A fitted model's guesses for known or invented materials

When Zr7Sc2Ta7Cu2P10 (#62) is calculated with ML-r2SCAN, the E_ZPE is 41.5 meV atom⁻¹.
We ran ML-r²SCAN with HSE06's shift on glassy (ZrO2)0.773(Al2O3)0.098(Bi2O3)0.067(B2O3)0.061 (remark: a learned potential made the glass; this method failed a lab check) and found that its n at 633 nm is 2.118.
When KLa3Ge8Ru4Rh4 (I-4m2) is calculated with ML-r2SCAN, the interband part of Im ε(ω) at a photon energy of 2 eV is 16.0.
We ran ML-r²SCAN+rVV10 shifted to the HSE06 gap on Mg2PtO4 (Imma) and found that its birefringence Δn at long wavelengths is 0.149.
We ran ML-r2SCAN on Pd6Hg2Sb (#65) and found that its bulk-to-shear modulus ratio is 4.78.
We ran ML-r2SCAN on SrMgRh5P2 (P4/mmm) and found that its ratio of absorption cross-section to particle volume for a small sphere suspended in water at wavelengths of 700 to 1350 nm is 4.30 μm²/μm³.
When an As-for-O substitution (AsO) in AgAuSc2O4 (#59) is calculated with ML-r²SCAN, against HSE06's band edges, the trap depth of the deepest defect level, relative to the nearest band edge is 1.14 eV.
When CaMg14ZnO16 (#47) (at 300 K) is calculated with ML-r²SCAN+U, the frequency at 90% cumulative lattice thermal conductivity is 268 1/cm.